| formula | space group | theory | result |
|---|---|---|---|
| Ca2Pd6SiB | R-3m | ML-r²SCAN | ρλ product along the best axis 17.9 ×10⁻¹⁶ Ω m² |
| TlCr2O6 | Pnnm | ML-r2SCAN+U shifted to the HSE06 gap | optical constant n at 589 nm 2.77 |
| Lu2TeS2 | I41md | an ML model of an independent-particle absorption spectrum (r2SCAN, shifted to HSE06's gap) | optical constant n at 589 nm 2.74 |
| KSnCd2 | R3m | ML-r²SCAN | ρ_calc 5.11 g/cm³ |